Learned estimates of DFT results for known or invented materials (not first-principles results)

ML-r²SCAN run on crystalline Zr3NbC4 on amorphous HfO2 with 2 O/nm² between them (remark: a learned potential made the glass) finished: unrelaxed work of separation = 3.39 J m⁻²
ML-r²SCAN run on crystalline RuWN2 on amorphous ZrO2 (remark: a learned potential made the glass) finished: unrelaxed work of separation = 2.31 J m⁻²
ML-r²SCAN run on SbSr/a-HfO2 interface (remark: a learned potential made the glass) finished: unrelaxed work of separation = 1.89 J m⁻²
ML-r²SCAN run on AgMo/a-HfO2 interface (remark: a learned potential made the glass) finished: unrelaxed work of separation = 0.81 J m⁻²